{"formula": "TiAgGa", "sg": "#74", "xc": "ML-r²SCAN", "ρλ along the most favorable axis [×10⁻¹⁶ Ω m²]": 13.7}
{"formula": "Sr2CdIrO6", "sg": "#2", "xc": "ML-r²SCAN", "formation energy per atom including spin-orbit coupling [eV atom⁻¹]": -1.96}
{"formula": "Sc2GaSn3", "sg": "#8", "xc": "ML-r²SCAN", "smallest intraband plasma frequency [eV]": 3.52}
{"formula": "SrAgYSe2S", "sg": "#63", "xc": "ML-r²SCAN", "maximum ω_LO(Γ) [cm-1]": 275}
{"formula": "CuPd6Si", "sg": "#225", "xc": "ML-r²SCAN", "density of states at the Fermi level [per eV per atom]": 0.77}
{"formula": "Cu3AsGe2", "sg": "#63", "xc": "ML-r²SCAN", "Q_LSP (−ε′/ε″) at 633 nm": 0.75}
{"formula": "Cs4BrCl3", "sg": "#221", "xc": "ML-r2SCAN+rVV10", "predicted direct band gap [eV]": 5.25}
{"formula": "Pb2In2S5", "sg": "Cmcm", "case": "neutral S vacancy", "xc": "ML-r2SCAN+rVV10", "M_tot(with vacancy) − M_tot(pristine) [μ_B]": 0.000}